Surrogate-model predictions

When cubic Mg2Sn(111) with a hexagonal MoTe2(0001) overlayer is calculated with estimated r²SCAN+rVV10, the ideal work of separation (W_sep) is 0.46 J m⁻².
When orthorhombic Ni2Si(101) with a tetragonal Ta2B(101) overlayer is calculated with estimated r²SCAN+rVV10, the ideal work of separation (W_sep) is 4.65 J m⁻².
We ran estimated r²SCAN+rVV10 on Im-3m Na(110) on P21/m Pt6Si5(001) and found that its ideal work of separation (W_sep) is 1.73 J m⁻².
We ran estimated r²SCAN+rVV10 on Ce(111) on IrO2(110) (rutile structure) (remark: this method has passed no lab check, and failed one on pairs that react) and found that its separation work is 5.27 J m⁻².
When cubic VFeSb(110) with a cubic LaNi2(110) overlayer is calculated with estimated r²SCAN+rVV10 (remark: this method failed a lab check: work of separation), the ideal work of separation (W_sep) is 3.05 J m⁻².
We ran estimated r²SCAN+rVV10 on tetragonal MgH2(110) with a cubic PrMg2(100) overlayer (remark: this method failed a lab check: work of separation) and found that its ideal work of separation (W_sep) is 1.29 J m⁻².
When orthorhombic Ag2BaSnS4(100) with a cubic Nb(110) overlayer is calculated with estimated r²SCAN+rVV10 (remark: this method failed a lab check: work of separation), the ideal work of separation (W_sep) is 2.59 J m⁻².
When P63/mmc MoSe2(0001) on Fdd2 PdF4(110) is calculated with estimated r²SCAN+rVV10, the ideal work of separation (W_sep) is 0.61 J m⁻².
We ran estimated r²SCAN+rVV10 on hexagonal NbN(10-10) with a hexagonal YSi2(11-20) overlayer and found that its ideal work of separation (W_sep) is 1.65 J m⁻².
When an Au(111) coating on CaMoO4(112) (scheelite type) is calculated with estimated r²SCAN+rVV10 (remark: this method failed a lab check: a work of adhesion's change between two substrates), the separation work is 0.45 J m⁻².
We ran estimated r²SCAN+rVV10 on a La(111) coating on WB(112) (α-MoB type) (remark: this method has passed no lab check, and failed one on pairs that react) and found that its separation work is 3.23 J m⁻².
When cubic NdZn(111) with a cubic Cu3Au(111) overlayer is calculated with estimated r²SCAN+rVV10, the ideal work of separation (W_sep) is 2.59 J m⁻².
We ran estimated r²SCAN+rVV10 on P63mc BeO(0001)B on P21 Te2O5(001) and found that its ideal work of separation (W_sep) is 1.34 J m⁻².
When cubic V(111) with a tetragonal WSi2(001) overlayer is calculated with estimated r²SCAN+rVV10, the ideal work of separation (W_sep) is 5.05 J m⁻².
We ran estimated r²SCAN+rVV10 on Pnma PrScO3(101) on I4/mmm Ca2ZnN2(001) and found that its ideal work of separation (W_sep) is 1.32 J m⁻².
When cubic Mo3Ge(100) with an orthorhombic TiSi(110) overlayer is calculated with estimated r²SCAN+rVV10, the ideal work of separation (W_sep) is 4.42 J m⁻².